{"formula": "PbYCuS3", "sg": "P-4", "xc": "ML-HSE06", "predicted Eg [eV]": 2.26}
{"formula": "LaCuF6", "sg": "R-3", "xc": "ML-HSE06", "predicted Eg [eV]": 4.21}
{"formula": "Na3La2V3O12", "sg": "Ia-3d", "xc": "ML-HSE06", "predicted Eg [eV]": 4.90}
{"formula": "MnFeTi(AsO4)3", "sg": "R3c", "xc": "ML-HSE06", "predicted Eg [eV]": 3.52}
{"formula": "ZnCdIn2Te4", "sg": "I-42m", "xc": "ML-HSE06", "predicted Eg [eV]": 0.35}
{"formula": "CuInMnS3", "sg": "P2_1/m", "xc": "ML-HSE06", "predicted Eg [eV]": 1.04}
{"formula": "Ba2SnTe3", "sg": "Immm", "xc": "ML-HSE06", "predicted Eg [eV]": 1.81}
{"formula": "Sc(TaO3)3", "sg": "R-3c", "xc": "ML-GW (G0W0@r2SCAN)", "predicted Eg [eV]": 5.78}
{"formula": "Ba7Be8InTe16", "sg": "P1", "xc": "ML-DD-RSH-CAM with spin-orbit coupling", "predicted Eg [eV]": 1.16}
{"formula": "Al4TeC2Se", "sg": "P4mm", "xc": "ML-DD-r2SCANH", "predicted Eg [eV]": 1.60}
{"formula": "BaCo2(HAsO3)3", "sg": "Cm", "xc": "ML-HSE06", "predicted Eg [eV]": 4.51}
{"formula": "CsRbPt", "sg": "P6_3/mmc", "xc": "ML-HSE06", "predicted Eg [eV]": 2.04}